## La6NSe3S2 in C2/m, (31-2) surface
ML-r2SCAN results
E_vac − EF: 2.13 eV

## Fm-3m Ar(100) on Fm-3m Cs2PtCl6(100)
ML-r2SCAN+rVV10 with HSE06 band edges results
valence band step from the substrate to the film: -4.69 eV

## YAlSn2 in P4/mmm
ML-r2SCAN results
remark: without LO-TO splitting
ω_max(Γ): 210 cm^-1

## YAlO3 in P6322, (10-10) surface, from the bulk band edges
ML-r2SCAN results
ionization potential: 5.64 eV

## Ca4Hf3O10 in Fmm2, interstitial yttrium (Y_i)
an ML model of the study of a defect (r2SCAN, against HSE06's band edges, with one trapped carrier's self-interaction removed) results
remark: further charges may be stable
defect formation enthalpy at mid-gap EF under the growth conditions most favourable to the defect: -0.37 eV

## CeMg2H7 (110) in P4_12_12, from the bulk band edges
ML-r2SCAN results
ionization potential: 3.91 eV

## PbHfO3/Ba0.5Pb0.5Hf0.75Ge0.25O3 heterostructure grown on LaScO3(001)
an ML model of a dielectric-dependent hybrid + spin-orbit coupling results
remark: this method failed a lab check
conduction band step from the first layer to the second layer: 0.58 eV

## TiIr3Ge2 in P6_3/mmc
ML-r2SCAN results
unscreened plasma frequency: 3.87 eV